Surrogate-model predictions

## F-43m GaAs(100) on F-43m AlAs(100)
ML-r²SCAN+rVV10 results
work per unit area to separate the interface into two free surfaces: 2.37 J m⁻²

## SiO$_2$(01$\bar{1}$1) (P3$_2$21)/AlP(111)A (F$\bar{4}$3m) junction
ML-r²SCAN+rVV10 results
work per unit area to separate the interface into two free surfaces: 1.79 J m⁻²